Al2Li2S3Se [C2] by ML-r2SCAN meta-GGA => minimum lattice thermal conductivity 0.88 W/(m K)
CaCuAgSn2 [I-4m2] by ML-r2SCAN meta-GGA (remark: probably metallic, and in good metals electrons carry most of the heat) => minimum lattice thermal conductivity 0.493 W/(m K)
BiRhIr2 intermetallic [P4/mmm] by ML-r2SCAN meta-GGA (remark: probably metallic, and in good metals electrons carry most of the heat) => minimum lattice thermal conductivity 0.734 W/(m K)
Bi2GeTi6 [P-62m] by ML-r2SCAN meta-GGA (remark: probably metallic, and in good metals electrons carry most of the heat) => minimum lattice thermal conductivity 0.785 W/(m K)
Sr3Si5AsIr2Ru4 [P4/mmm] by ML-r2SCAN meta-GGA (remark: probably metallic, and in good metals electrons carry most of the heat) => minimum lattice thermal conductivity 0.87 W/(m K)
chromium palladium tungsten oxide Cr3Pd5W2O20 [P43212] by ML-r2SCAN+U => minimum lattice thermal conductivity 1.35 W/(m K)
Hf4RhAl intermetallic [I422] by ML-r2SCAN meta-GGA (remark: probably metallic, and in good metals electrons carry most of the heat) => minimum lattice thermal conductivity 0.598 W/(m K)
technetium tin telluride TcSn2Te4 [R-3m] by ML-r2SCAN+rVV10 (remark: probably metallic, and in good metals electrons carry most of the heat) => minimum lattice thermal conductivity 0.358 W/(m K)